These calculated values have been blurred a little, so none is exact

1. gallium arsenide, pair made of a Zn atom occupying a Ga lattice site and an As vacancy defect (Zn(Ga)–Vac(As)): approximate HSE06 hybrid DFT (remark: v_As can rearrange into a lower defect) binding energy (positive if they attract) (Zn_Ga(-1) + v_As(+3) → Zn_Ga–v_As(+2)) 1.08 eV
2. 4H-silicon carbide, pair made of an As atom occupying a Si lattice site and a Ga atom occupying a Si lattice site (As(Si)–Ga(Si)): approximate HSE06 hybrid DFT binding energy (positive if they attract) (As_Si(+1) + Ga_Si(-1) → As_Si–Ga_Si(0)) 0.12 eV
3. monoclinic hafnium oxide, pair made of a F atom occupying an O lattice site and an In atom occupying a Hf lattice site (F(O)–In(Hf)): approximate HSE06 hybrid DFT binding energy (positive if they attract) (between neutral defects) 5.43 eV
4. quartz (silica) in P3₂21, no. 154, pair made of a Sn atom occupying a Si lattice site and an interstitial Li atom (Sn(Si)–Liᵢ): approximate HSE06 hybrid DFT binding energy (positive if they attract) (between neutral defects) 2.84 eV
5. aluminum nitride, pair made of a Ca atom occupying an Al lattice site and a Ge atom occupying an Al lattice site (Ca(Al)–Ge(Al)): approximate HSE06 hybrid DFT binding energy (positive if they attract) (Fermi level at the valence band's top) -0.3 eV
6. α-Al2O3 in R-3c, C on Al's site next to Zr on Al's site: approximate HSE06 hybrid DFT (remark: C_Al–Zr_Al(-4) has rearranged away from the named sites; the host may rearrange around C_Al–Zr_Al(-4); the host may rearrange around C_Al(-3)) binding energy (positive if they attract) (C_Al(-3) + Zr_Al(-1) → C_Al–Zr_Al(-4)) 4.32 eV
7. silicon, pair made of a substitutional Se atom and a substitutional Sn atom (Se(Si)–Sn(Si)): approximate HSE06 hybrid DFT binding energy (positive if they attract) (Se_Si(+2) + Sn_Si(0) → Se_Si–Sn_Si(+2)) 0.43 eV
8. wurtzite GaN in P63mc, Ca on Ga's site next to Sn on Ga's site: approximate HSE06 hybrid DFT binding energy (positive if they attract) (Ca_Ga(-1) + Sn_Ga(+1) → Ca_Ga–Sn_Ga(0)) 0.3 eV
9. β-gallium oxide in C2/m, no. 12, pair made of a C atom occupying an O lattice site and interstitial Ga (C(O)–Gaᵢ): approximate HSE06 hybrid DFT binding energy (positive if they attract) (C_O(0) + Ga_i(+3) → C_O–Ga_i(+3)) 0.55 eV
10. 2H-molybdenum disulfide in P6₃/mmc, no. 194, pair made of a Cl atom occupying a S lattice site and a Ta atom occupying a Mo lattice site (Cl(S)–Ta(Mo)): approximate HSE06 hybrid DFT binding energy (positive if they attract) (between neutral defects) 1.4 eV
11. monoclinic zirconia in P2₁/c, no. 14, pair made of a C atom occupying an O lattice site and an interstitial H atom (C(O)–Hᵢ): approximate HSE06 hybrid DFT binding energy (positive if they attract) (Fermi level at mid-gap) 1.06 eV
12. HfZrO4 in Pc, N on O's site next to Y on Hf's site, an ordered alloy: approximate HSE06 hybrid DFT binding energy (positive if they attract) (N_O(+4) + Y_Hf(-1) → N_O–Y_Hf(+3)) 0.56 eV